ML-r²SCAN+rVV10 predicts that amorphous Ge28Sb22Te50 (remark: a learned potential made the glass) has a modulus of elasticity of 25.4 GPa.
ML-r²SCAN+rVV10 gives InSbPSe glass (atomic ratio In:Sb:P:Se = 19:53:16:12) (remark: a learned potential made the glass) a modulus of elasticity of 37.5 GPa.
ML-r²SCAN+rVV10 predicts that In–Sn–Ga–O glass (15.7 at.% In, 13.4 at.% Sn, 8.2 at.% Ga and 62.7 at.% O) (remark: a learned potential made the glass) has a modulus of elasticity of 118 GPa.
ML-r²SCAN+rVV10 predicts that amorphous Hf73Y18La9 oxynitride with 24% N (remark: a learned potential made the glass) has a modulus of elasticity of 137 GPa.
ML-r²SCAN+rVV10 gives Si–W–B–O glass (19 at.% Si, 8.4 at.% W, 3.7 at.% B and 68.8 at.% O) (remark: a learned potential made the glass) a modulus of elasticity of 45.5 GPa.
ML-r²SCAN+rVV10 gives In–Ga–Zn–O glass (34.1 at.% In, 3.3 at.% Ga, 3.3 at.% Zn and 59.3 at.% O) (remark: a learned potential made the glass) a modulus of elasticity of 109 GPa.
ML-r²SCAN predicts that WPN glass (atomic ratio W:P:N = 42:28:30) (remark: a learned potential made the glass; the modulus is about 15% above a fully relaxed glass's) has a modulus of elasticity of 177 GPa.
ML-r²SCAN+rVV10 gives amorphous Zr48La28Y24 oxide (remark: a learned potential made the glass) a modulus of elasticity of 113 GPa.
ML-r²SCAN+rVV10 predicts that Si–Sr–O glass (29.1 at.% Si, 6.4 at.% Sr and 64.5 at.% O) (remark: a learned potential made the glass) has a modulus of elasticity of 62 GPa.
ML-r²SCAN predicts that CoNbB glass (atomic ratio Co:Nb:B = 63:5:32) (remark: a learned potential made the glass; the modulus is about 15% above a fully relaxed glass's) has a modulus of elasticity of 213 GPa.
ML-r²SCAN+rVV10 predicts that GePTeSe glass (atomic ratio Ge:P:Te:Se = 20:17:40:23) (remark: a learned potential made the glass) has a modulus of elasticity of 19.7 GPa.
ML-r²SCAN gives ZrMgWNi glass (atomic ratio Zr:Mg:W:Ni = 32:32:19:17) (remark: a learned potential made the glass; the modulus is about 15% above a fully relaxed glass's) a modulus of elasticity of 78 GPa.
ML-r²SCAN+rVV10 predicts that In–Sn–Mg–O glass (15.4 at.% In, 13.4 at.% Sn, 10.7 at.% Mg and 60.6 at.% O) (remark: a learned potential made the glass) has a modulus of elasticity of 120 GPa.
ML-r²SCAN+rVV10 gives Si–B–O–N glass (33.5 at.% Si, 3.3 at.% B, 45.5 at.% O and 17.7 at.% N) (remark: a learned potential made the glass) a modulus of elasticity of 103 GPa.
ML-r²SCAN+rVV10 predicts that Ge–Lu–Si–Al–O glass (16.5 at.% Ge, 7.4 at.% Lu, 7.7 at.% Si, 3.5 at.% Al and 64.9 at.% O) (remark: a learned potential made the glass) has a modulus of elasticity of 74 GPa.
ML-r²SCAN+rVV10 predicts that Zr–Al–Lu–Si–O glass (14.7 at.% Zr, 8.6 at.% Al, 6.5 at.% Lu, 6.1 at.% Si and 64.2 at.% O) (remark: a learned potential made the glass) has a modulus of elasticity of 120 GPa.